Machine-learning estimates for possibly hypothetical materials (not first-principles results).

ML-HSE06 + SOC run on In0.1875Al0.8125As0.0625P0.9375/AlAs on In0.25Ga0.75As(001) (remark: this method failed a lab check) finished: conduction band step from In0.1875Al0.8125As0.0625P0.9375 to AlAs = 0.2 eV
ML-HSE06 + SOC run on interface of AlAs with GaAsSb (Sb fraction 0.6875) on a (001) In0.9375Al0.0625P substrate (remark: this method failed a lab check) finished: conduction band step from AlAs to GaAs0.3125Sb0.6875 = 0.1 eV
ML-HSE06 + SOC run on interface of GaAsSb (Sb fraction 0.5) with AlGaAs (Al fraction 0.1875) on a (001) InP substrate (remark: this method failed a lab check) finished: conduction band step from GaAs0.5Sb0.5 to Al0.1875Ga0.8125As = -0.1 eV
ML-HSE06 + SOC run on interface of In0.8125Al0.125Ga0.0625As with In0.25Al0.75As0.25Sb0.75 on a (001) InP substrate (remark: this method failed a lab check) finished: conduction band step from In0.8125Al0.125Ga0.0625As to In0.25Al0.75As0.25Sb0.75 = 0.9 eV
ML-HSE06 + SOC run on interface of In0.6875Ga0.3125As0.4375P0.5625 with MgS on a (001) GaAs substrate (remark: this method failed a lab check) finished: conduction band step from In0.6875Ga0.3125As0.4375P0.5625 to MgS = 0.9 eV
ML-HSE06 + SOC run on interface of CdMgTe (Cd fraction 0.75) with HgCdTe (Hg fraction 0.125) on a (110) MgTe substrate (remark: this method failed a lab check) finished: conduction band step from Cd0.75Mg0.25Te to Hg0.125Cd0.875Te = -0.4 eV
ML-HSE06 + SOC run on Al0.6875Ga0.3125P/Al0.25Ga0.75P on Al0.5Ga0.5P(001) (remark: this method failed a lab check) finished: conduction band step from Al0.6875Ga0.3125P to Al0.25Ga0.75P = 0.3 eV
ML-HSE06 + SOC run on In0.5625Ga0.4375Sb/Al0.375Ga0.625Sb on MgS(001) (remark: this method failed a lab check) finished: conduction band step from In0.5625Ga0.4375Sb to Al0.375Ga0.625Sb = 0.2 eV
ML-HSE06 + SOC run on interface of InGaAs (In fraction 0.125) with In0.5625Al0.4375As0.3125Sb0.6875 on a (001) InP substrate (remark: this method failed a lab check) finished: conduction band step from In0.125Ga0.875As to In0.5625Al0.4375As0.3125Sb0.6875 = 0.6 eV
ML-HSE06 + SOC run on interface of Si0.875Ge0.0625Sn0.0625 with GaPSb (Sb fraction 0.4375) on a (001) Ge substrate (remark: this method failed a lab check) finished: conduction band step from Si0.875Ge0.0625Sn0.0625 to GaP0.5625Sb0.4375 = 0.8 eV
ML-HSE06 + SOC run on In0.5Al0.5As0.5625Sb0.4375/AlSb on InP(001) (remark: this method failed a lab check) finished: conduction band step from In0.5Al0.5As0.5625Sb0.4375 to AlSb = 0.1 eV
ML-HSE06 + SOC run on In0.4375Ga0.5625P0.1875Sb0.8125/In0.125Ga0.875As0.125Sb0.875 on GaSb(110) (remark: this method failed a lab check) finished: conduction band step from In0.4375Ga0.5625P0.1875Sb0.8125 to In0.125Ga0.875As0.125Sb0.875 = 0.0 eV
ML-HSE06 + SOC run on interface of ZnMgTe (Zn fraction 0.4375) with CdSeTe (Te fraction 0.6875) on a (001) CdTe substrate (remark: this method failed a lab check) finished: conduction band step from Zn0.4375Mg0.5625Te to CdSe0.3125Te0.6875 = -1.0 eV
ML-HSE06 + SOC run on interface of In0.3125Ga0.6875As0.1875Sb0.8125 with Zn0.75Mg0.25S0.75Te0.25 on a (110) Ge substrate (remark: this method failed a lab check) finished: conduction band step from In0.3125Ga0.6875As0.1875Sb0.8125 to Zn0.75Mg0.25S0.75Te0.25 = 0.5 eV
ML-HSE06 + SOC run on interface of Si with Si0.0625Ge0.84375Sn0.09375 on a (001) Si0.75Ge0.25 substrate (remark: this method failed a lab check) finished: conduction band step from Si to Si0.0625Ge0.84375Sn0.09375 = 0.4 eV
ML-HSE06 + SOC run on interface of In0.5625Al0.3125Ga0.125P with ZnS0.625Se0.25Te0.125 on a (001) GaAs substrate (remark: this method failed a lab check) finished: conduction band step from In0.5625Al0.3125Ga0.125P to ZnS0.625Se0.25Te0.125 = -0.1 eV